{"compound": "Al₃Ta in contact with ZrO₂, interfacial oxygen 7 nm⁻²", "method": "ML-r2SCAN", "remark": "a learned potential made the glass; this method failed a lab check", "effective work function [eV]": 3.6}
{"compound": "crystalline Mo₃TaC₄ in contact with HfO₂, interfacial oxygen 2 nm⁻²", "method": "ML-r2SCAN", "remark": "a learned potential made the glass; this method failed a lab check", "effective work function [eV]": 4.4}
{"compound": "largely disordered AuHf in contact with ZrO₂, interfacial oxygen 7 nm⁻²", "method": "ML-r2SCAN", "remark": "a learned potential made the glass; this method failed a lab check", "effective work function [eV]": 3.7}
{"compound": "largely disordered BeMo in contact with HfO₂", "method": "ML-r2SCAN", "remark": "a learned potential made the glass; this method failed a lab check", "effective work function [eV]": 3.9}
{"compound": "crystalline Zr₃MoN₄ in contact with HfO₂, interfacial oxygen 4.5 nm⁻²", "method": "ML-r2SCAN", "remark": "a learned potential made the glass; this method failed a lab check", "effective work function [eV]": 4.5}
{"compound": "largely disordered Hf₃La in contact with Al₂O₃, interfacial oxygen 7 nm⁻²", "method": "ML-r2SCAN", "remark": "a learned potential made the glass; this method failed a lab check", "effective work function [eV]": 3.1}
{"compound": "PbTi on amorphous SiO2", "method": "ML-r2SCAN", "remark": "a learned potential made the glass; this method failed a lab check", "effective work function [eV]": 4.1}
{"compound": "Mo₃Ca in contact with HfSiO₄", "method": "ML-r2SCAN", "remark": "a learned potential made the glass; this method failed a lab check", "effective work function [eV]": 3.7}